Rough figures, taken from calculations and perturbed at random

1. hexagonal La2O3 (space group P-3m1), C on O's site: approximate hybrid DFT (HSE06) (remark: the host may rearrange around C_O(+2)) charge-state transition level (2+/0) under the CBM 2.01 eV
2. wurtzite AlN, C-on-N substitution (C_N): approximate hybrid DFT (HSE06) (remark: C_N(+4) may not be converged) charge-state transition level (4+/+) under the CBM 5.72 eV
3. alpha-quartz SiO2 (space group P3221), Ga on Si's site next to Ge on Si's site: approximate hybrid DFT (HSE06) charge-state transition level (0/-) under the CBM 6.06 eV
4. wurtzite GaN, defect pair of a C-on-N substitution and an In-on-Ga substitution (C_N–In_Ga): approximate hybrid DFT (HSE06) charge-state transition level (0/-) under the CBM 1.99 eV
5. HfZrO4 (space group Pc), defect pair of an Al-on-Zr substitution and a Si-on-Hf substitution (Al_Zr–Si_Hf), ordered alloy structure: approximate hybrid DFT (HSE06) charge-state transition level (0/-) under the CBM 4.72 eV
6. 4H-SiC, defect pair of a F-on-C substitution and the Si vacancy (F_C–V_Si): approximate hybrid DFT (HSE06) charge-state transition level (2+/+) under the CBM 2.37 eV
7. diamond (C), defect pair of a substitutional Mg impurity and the vacancy (Mg_C–V_C): approximate hybrid DFT (HSE06) donor ionization energy (+/0) 4.89 eV
8. rutile SnO2, defect pair of a N-on-O substitution and a Zn-on-Sn substitution (N_O–Zn_Sn): approximate hybrid DFT (HSE06) charge-state transition level (0/2-) under the CBM 0.33 eV
9. zircon (ZrSiO4), defect pair of a N-on-O substitution and a P-on-Si substitution (N_O–P_Si): approximate hybrid DFT (HSE06) donor ionization energy (+/0) 4.66 eV
10. monoclinic ZrO2, defect pair of a Cl-on-O substitution and a Sr-on-Zr substitution (Cl_O–Sr_Zr): approximate hybrid DFT (HSE06) (remark: Cl_O–Sr_Zr(+1) has rearranged away from the named sites; the host may rearrange around Cl_O–Sr_Zr(+1)) charge-state transition level (+/-) under the CBM 3.9 eV
11. fluorite CaF2, F vacancy (V_F): approximate hybrid DFT (HSE06) charge-state transition level (0/-) under the CBM 0.78 eV
12. diamond cubic Si, defect pair of a substitutional Se impurity and a substitutional Zn impurity (Se_Si–Zn_Si): approximate hybrid DFT (HSE06) (remark: at or just beyond a band edge in HSE06) charge-state transition level (0/-) under the CBM -0.21 eV